| Formula | Symmetry | Case | Method | Remark | Result |
|---|---|---|---|---|---|
| As16Hg3Mg | P-1 | Mg antisite on the Hg site (MgHg), in the growth that favours it most | ML-r2SCAN with HSE06 band edges | further charges may be stable | defect formation enthalpy with the Fermi energy at midgap 0.16 eV |
| Ti3Re7O20 | Cmmm | Ti on Re's site, in the growth that favours it most | ML-r2SCAN with HSE06 band edges | further charges may be stable | defect formation enthalpy with the Fermi energy at midgap 0.10 eV |
| PbO (plumbous oxide) | Pbcm | Pb-site Mg (MgPb) | an ML model of the study of a defect (r2SCAN+rVV10, against HSE06's band edges) | further charges may be stable | mid-gap defect formation energy in the most favourable chemical-potential limit 1.17 eV |
| AgLiNp2O2Te2 | P-3m1 | Zn interstitial defect (Zn_i) | an ML model of the study of a defect (r2SCAN, against HSE06's band edges) | further charges may be stable | mid-gap defect formation energy in the most favourable chemical-potential limit 2.88 eV |
| Cd2PSb3Sn2 | C2 | Sn-site Al (AlSn), in the growth that favours it most | ML-r2SCAN with HSE06 band edges | further charges may be stable | defect formation enthalpy with the Fermi energy at midgap 0.58 eV |
| Mg2NCl | R-3m | Te on Cl's site | an ML model of the study of a defect (r2SCAN+rVV10, against HSE06's band edges, with one trapped carrier's self-interaction removed) | further charges may be stable | mid-gap defect formation energy in the most favourable chemical-potential limit 1.63 eV |
| Zn3BeSe4 | I-42m | Eu on Zn's site, in the growth that favours it most | ML-r2SCAN with HSE06 band edges | further charges may be stable | defect formation enthalpy with the Fermi energy at midgap 1.91 eV |
| LaPS4 | I41/acd | Y on La's site, in the growth that favours it most | ML-r2SCAN+rVV10 with HSE06 band edges | further charges may be stable | defect formation enthalpy with the Fermi energy at midgap 0.09 eV |
| ErFMoO4 | P21/c | H interstitial defect (H_i), in the growth that favours it most | ML-r2SCAN with HSE06 band edges | further charges may be stable | defect formation enthalpy with the Fermi energy at midgap 0.15 eV |
| NiS8W4 | R3m | Ni interstitial (Ni_i), in the growth that favours it most | ML-r2SCAN with HSE06 band edges | further charges may be stable | defect formation enthalpy with the Fermi energy at midgap 1.16 eV |
| HfPbSe3 | Pnma | Se monovacancy (VSe), in the growth that favours it most | ML-r2SCAN+rVV10 with HSE06 band edges | further charges may be stable | defect formation enthalpy with the Fermi energy at midgap 1.29 eV |
| Cu2GeS4Sr | P3221 | Sr-site Sm (SmSr), in the growth that favours it most | ML-r2SCAN with HSE06 band edges | further charges may be stable | defect formation enthalpy with the Fermi energy at midgap 1.02 eV |